Machine-learning estimates, not calculations

| crystal | method | remark | ideal work of separation [J m⁻²] |
|---|---|---|---|
| orthorhombic Ru₅Si₃(100)/tetragonal Zr₃Si(100) interface | ML-predicted r2SCAN+rVV10 | - | 4.82 |
| orthorhombic Ni₂Si(001)/cubic SrTl(111) interface | ML-predicted r2SCAN+rVV10 | - | 2.29 |
| hexagonal Sc₅Ge₃(101̄1)/TiAl3-type NbGa₃(101) interface | ML-predicted r2SCAN+rVV10 | - | 3 |
| V(110) on Sc-ended ScB2(11−21) (aluminium diboride structure) | ML-predicted r2SCAN+rVV10 | this method has passed no lab check, and failed one on pairs that react | 3.15 |
| cubic HfC(100)/tetragonal TiAl₃(112) interface | ML-predicted r2SCAN+rVV10 | - | 2.38 |
| tetragonal Pt₂Si(100)/delafossite PtCoO₂(011̄2) interface | ML-predicted r2SCAN+rVV10 | - | 2.07 |
| cubic antiperovskite K₃AuO(110)/tetragonal Ba₃SiO₅(112) interface | ML-predicted r2SCAN+rVV10 | - | 1.24 |
| Fm-3m LaTe(100) on Cmcm BaPd(010) | ML-predicted r2SCAN+rVV10 | - | 0.77 |
| emplectite BiCuS₂(001)/monoclinic BiS₂(101̄) interface | ML-predicted r2SCAN+rVV10 | - | 0.6 |
| tetragonal Nb₃Si(100)/body-centered cubic Mo(100) interface | ML-predicted r2SCAN+rVV10 | - | 4.84 |
| B2 HoHg(100)/tetragonal CaMoO₄(001) interface | ML-predicted r2SCAN+rVV10 | this method failed a lab check: work of separation | 2.76 |
| orthorhombic SrH₂(001)/enargite-type Cu₃PSe₄(010) interface | ML-predicted r2SCAN+rVV10 | - | 1.14 |